Surrogate-model predictions

With ML-estimated r²SCAN+rVV10, we obtain for a P63/mmc Er(0001)/Pmc21 InGaN2(010) [wurtzite (10-10)] junction (remark: this method failed a lab check: work of separation) a W_sep of 3.39 J/m².
Calculations on Cmcm NbB(010) on Fm-3m YSe(100) with ML-estimated r²SCAN+rVV10 yield a W_sep of 1.99 J/m².
Calculations on a P63/mmc Er(10-10)/P-3m1 Ba3MgNb2O9(01-11) junction with ML-estimated r²SCAN+rVV10 (remark: this method failed a lab check: work of separation) yield a W_sep of 2.72 J/m².
Calculations on Pm-3m Pd3Sn(100) on Fd-3m MgAl2O4(100) with ML-estimated r²SCAN+rVV10 (remark: this method failed a lab check: work of separation) yield a W_sep of 1.39 J/m².